All results below come from a machine-learned surrogate that estimates what the named method would give; none is a calculation or measurement. Some random noise has been added.

The ML-predicted HSE06 prediction for the neutral-pair binding energy (positive when the pair is more stable than its separate neutral parts) of Sb at a site normally held by Al and Hf on the Al sublattice in adjacent positions in the Al2O3 (C2/m) lattice is 0.95 eV.
What does ML-predicted HSE06 give for the defect-pair binding energy of a vacancy left by a missing Ge atom next to Cl on a host lattice site in germanium (remark: all defects neutral)? about 2.1 eV.
For the neutral binding energy (referenced to the two isolated neutral defects, positive if pairing is favoured) for one As atom in place of a host Ce atom and a single Sc interstitial in adjacent positions in the fluorite CeO2 lattice, the ML-predicted HSE06 value is 2.96 eV.
According to ML-predicted HSE06, the defect-pair binding energy for interstitial Li next to the Ag_i defect in Ge (remark: all defects neutral) equals 0.8 eV.
Note that the ML-predicted r2SCAN work of adhesion (energy per area to part the interface into relaxed surfaces, leaving the impurity where the energy is lower) for the Ti(0001)/Ti-ended Mn5Si3-type Ti5Si3(10-11) interface after the addition of Cl at a coverage of 1/2 ML (remark: not checked against measurements) is 1.10 J/m².
For the binding energy (cost of moving the two defects far apart, all species neutral) of an interstitial Na atom immediately neighbouring a single Si atom replacing Mo in MoS2 (P63/mmc), ML-predicted HSE06 yields about 0.82 eV.
ML-predicted r2SCAN puts the segregation energy per dopant atom for Ga at a site normally held by Ge located at the Ge(001)/PdIn boundary (remark: an idealized interface) at -0.8 eV.
Next is the NiAl(110)/VSi-ended A15-type V3Si(001) junction incorporating a sheet density of 3.8e14 N atoms per cm² (remark: not checked against measurements), where ML-predicted r2SCAN puts the relaxed work of separation (cost per unit area of detaching the film, with the impurity on the more favourable face) at 2.7 J/m².
For the defect-defect binding energy for Ca on the Si sublattice and Ru on the Si sublattice in adjacent positions in the Si (Fd-3m) lattice (remark: all defects neutral), the ML-predicted HSE06 value is about 2.0 eV.
Note on a pair of adjacent defects in bixbyite In2O3 comprising an extra Pd atom between lattice sites and the Cr_In substitutional defect: defect-pair binding energy (all species neutral, positive for attraction) with ML-predicted HSE06 is about 0.74 eV.
